Machine-learning estimates, not calculations

## R-3 CaSnF6(11-20) on Fm-3m CaO(100)
ML-estimated r²SCAN+rVV10 results
separation work: 0.61 J/m2

## P63/mmc Mg(0001) on P-4m2 AlInP2(100) [zincblende (110)]
ML-estimated r²SCAN+rVV10 results
remark: this method failed a lab check: work of separation
separation work: 1.11 J/m2

## Cmcm SrSn(111) on Fm-3m Ni(110)
ML-estimated r²SCAN+rVV10 results
separation work: 2.51 J/m2

## Fm-3m CoSi2(110) on I4/mmm Ba2ZrS4(001)
ML-estimated r²SCAN+rVV10 results
remark: this method failed a lab check: work of separation
separation work: 0.96 J/m2

## cubic LuRh2 (111)/tetragonal MoSi2 (110)
ML-estimated r²SCAN+rVV10 results
separation work: 4.39 J/m2

## orthorhombic CaAg (010)/cubic V3Sn (100)
ML-estimated r²SCAN+rVV10 results
separation work: 1.96 J/m2

## tetragonal Mo2B (101)/orthorhombic SrSn (010)
ML-estimated r²SCAN+rVV10 results
separation work: 1.65 J/m2

## tetragonal PaAs2 (001)/tetragonal AgLaOS (102)
ML-estimated r²SCAN+rVV10 results
remark: this method failed a lab check: work of separation
separation work: 1.66 J/m2

## Pbam PbZrO3(001) on I41/amd Mg2NF(001)
ML-estimated r²SCAN+rVV10 results
separation work: 2.59 J/m2

## hexagonal BaAgP (10-10)/tetragonal Sr2TiO4 (001)
ML-estimated r²SCAN+rVV10 results
separation work: 0.6 J/m2

## orthorhombic YGe (111)/cubic Pb (111)
ML-estimated r²SCAN+rVV10 results
separation work: 1.19 J/m2

## hexagonal Ni3N (10-11)/rhombohedral Al4C3 (0001)
ML-estimated r²SCAN+rVV10 results
remark: this method failed a lab check: work of separation
separation work: 3.02 J/m2

## P6/mmm SrAg5(10-10) on P63/mmc Hf(0001)
ML-estimated r²SCAN+rVV10 results
separation work: 2.63 J/m2

## trigonal Ag2F (01-11)/orthorhombic Mg2SiO4 (101)
ML-estimated r²SCAN+rVV10 results
remark: this method failed a lab check: work of separation
separation work: 1.45 J/m2

## orthorhombic PtSi (101)/trigonal BaMg2Sb2 (0001)
ML-estimated r²SCAN+rVV10 results
remark: this method failed a lab check: work of separation
separation work: 1.59 J/m2

## Pt (001)/CaO (110) (rock salt type)
ML-estimated r²SCAN+rVV10 results
remark: this method failed a lab check: a work of adhesion's change between two substrates
ideal work of separation (W_sep): 2.07 J/m2